{"compound": "ZnO(0001) contacted by Pd2Ge", "method": "ML-r²SCAN with HSE06 band edges", "remark": "this method failed a lab check", "electron barrier [eV]": 0.2}
{"compound": "LaNd3Os4Si12", "space_group": "Imm2", "system": "(301) surface", "method": "ML-r2SCAN", "surface energy [J/m2]": 1.5}
{"compound": "glassy Ga6Mg5S62Se27", "method": "ML-r²SCAN+D3", "remark": "a learned potential made the glass", "estimated gap without tail states [eV]": 1.7}
{"compound": "hexagonal LaV2NiP2(10-10) surface", "space_group": "P-6m2, No. 187", "method": "ML-r²SCAN+rVV10", "work function [eV]": 3.7}
{"compound": "cubic Zn3W", "space_group": "Fm-3m, No. 225", "system": "Zn_i diffusion, path: the easiest", "method": "ML-r²SCAN on a learned potential's paths", "migration barrier [eV]": 0.1}
{"compound": "orthorhombic CaWO3", "space_group": "Cmcm, No. 63", "system": "Ca_i diffusion, path: the easiest", "method": "ML-r²SCAN on a learned potential's paths", "migration barrier [eV]": 1.0}
{"compound": "HfO2–V3W interface", "method": "ML-r2SCAN", "remark": "a learned potential made the glass; this method failed a lab check", "effective work function [eV]": 3.8}
{"compound": "hexagonal Sr3Ni2Cu3", "space_group": "P-62m, No. 189", "method": "ML-r2SCAN", "estimated band gap [eV]": 0.0}